Machine-learning estimates, not calculations

BiO2 (100) deposited on Ba3GeO (010) / ML-estimated r2SCAN+rVV10 / W_sep 2.36 J m-2